{"formula": "hexagonal Bi2 Sr3 Te6", "sg": "P6/m, #175", "xc": "ML-r2SCAN+rVV10", "distance to the next conduction band [eV]": 0.04}
{"formula": "RbHGe4O4Cl6", "sg": "C2/c", "xc": "ML-r2SCAN+rVV10", "distance to the next conduction band [eV]": 0.05}
{"formula": "monoclinic Bi3 Cl10 La3 O4", "sg": "P2/c, #13", "xc": "ML-r2SCAN+rVV10", "distance to the next conduction band [eV]": 0.07}
{"formula": "monoclinic Cl6 K1 Rb1 Zn2", "sg": "C2/c, #15", "xc": "ML-r2SCAN+rVV10", "distance to the next conduction band [eV]": 1.05}
{"formula": "monoclinic C9 F6 N2 O1 Se2", "sg": "P2/c, #13", "xc": "ML-r2SCAN+rVV10", "distance to the next conduction band [eV]": 0.04}
{"formula": "triclinic Cs3 Hg3 Ho3 S23 W6", "sg": "P1, #1", "xc": "ML-r2SCAN+rVV10", "distance to the next conduction band [eV]": 0.11}
{"formula": "orthorhombic Nb2 O9 Th2", "sg": "Cmce, #64", "xc": "ML-DFT (r2SCAN)", "distance to the next conduction band [eV]": 0.04}
{"formula": "trigonal Cl1 H3 Sr2", "sg": "P-3m1, #164", "xc": "ML-DFT (r2SCAN)", "distance to the next conduction band [eV]": 0.64}